Approximate values: calculated results with some random noise added.

The entry for sample 2 of the contact of amorphous Ti0.33(Si,Ge)0.67 on Si0.5Ge0.5 with Ge replaced by P at plane 4, site 4 (1 Ge and 3 Si neighbours) records the approximate r2SCAN (VASP, relaxed, force limit: 0.01) shift of the electron barrier as -0.79 eV.
Next is Al substituting for Si in plane 3 (site 3, 4 Si neighbors) at the a-Ni0.50Si0.50/Si interface, sample 4, where approximate r2SCAN (VASP, unrelaxed, k points: 4) puts the shift of the electron barrier at about 0.2 eV.
Q: What is the approximate r2SCAN (VASP, relaxed, cells: 4, k points: 1) shift of the electron barrier for a substitutional carbon impurity at the a-Ti0.50(Si,Ge)0.50-on-Si0.5Ge0.5 contact (sample 17, atomic plane 2, Si site 1, first shell of 2 Ge and 2 Si)? A: about 0.06 eV.
Our approximate HSE06+SOC estimate of the shift of the electron barrier for Ga substituting for Si in plane 4 (site 2, 4 Si neighbors) at the a-Co0.50Si0.50/Si interface, sample 2 is 0.6 eV.
The table lists the approximate r2SCAN (Ansatz, unrelaxed) shift of the electron barrier for substitutional In on Si site 1 (3 Ti and 3 Si neighbors) in layer 1 of the a-Ti0.50Si0.50/Si interface (sample 11) as 0.0 eV.
The approximate r2SCAN (Ansatz, unrelaxed) functional places the shift of the electron barrier for the Sn impurity occupying Si site 4 in the amorphous Ti0.50Si0.50 contact film on Si (sample 3, neighbouring atoms: 7 Ti and 3 Si) at -0.01 eV.
The predicted shift of the electron barrier for the B impurity occupying Si site 5 in the amorphous Ti0.50Si0.50 contact film on Si (sample 1, neighbouring atoms: 5 Ti and 3 Si), using approximate HSE06+SOC, is about -0.03 eV.
We report the approximate HSE06+SOC shift of the electron barrier for B for Si in plane 4 (site 4, with 4 Si as neighbours) at a contact of amorphous Ti0.50Si0.50 on Si, sample 14 as about 0.78 eV.
For reference, the approximate HSE06+SOC shift of the electron barrier for substitutional B on Si site 2 (1 Ti and 4 Si neighbors) in layer 1 of the a-Ti0.33Si0.67/Si interface (sample 3) is about 0.02 eV.
Here the shift of the electron barrier for a substitutional carbon impurity at the a-Ti0.33(Si,Ge)0.67-on-Si0.5Ge0.5 contact (sample 4, atomic plane 4, Si site 1, first shell of 1 Ge and 3 Si) is given by approximate r2SCAN (VASP, relaxed) as about 0.1 eV.
Evaluating the shift of the electron barrier for C in a void of the film (site 1, with 3 Ti and 1 Ge as neighbours) at a contact of amorphous Ti0.50Ge0.50 on Ge, sample 2 with approximate r2SCAN (VASP, relaxed) gives about 0.13 eV.
The approximate HSE06 (VASP, unrelaxed) number for the shift of the electron barrier of wide sample 9 of the Si/amorphous Ti0.50Si0.50 interface with Ga in place of Si at site 5 of layer 1 (surrounded by 2 Ti and 3 Si) is about 0.07 eV.
Approximate r2SCAN (VASP, relaxed) predicts the shift of the electron barrier for an amorphous Ti0.50(Si,Ge)0.50 contact on Si0.5Ge0.5 (sample 9) with the Ge atom at site 4 of layer 1 (coordinated to 3 Ti, 2 Ge and 1 Si) replaced by Ga to be 0.39 eV.
The approximate r2SCAN (VASP, unrelaxed) value of the shift of the electron barrier for S substituting for Ge in atomic layer 1 (site 7, coordinated by 3 Ti, 2 Ge and 1 Si) in wide sample 3 of the interface between Si0.5Ge0.5 and amorphous Ti0.50(Si,Ge)0.50 is 0.01 eV.
Going by approximate r2SCAN (VASP, relaxed, force limit: 0.01), the shift of the electron barrier for the Se-doped a-Ti0.50(Si,Ge)0.50/Si0.5Ge0.5 contact (wide sample 3, dopant on Si site 3 in plane 3, coordination: 1 Ge + 3 Si) should be -0.14 eV.
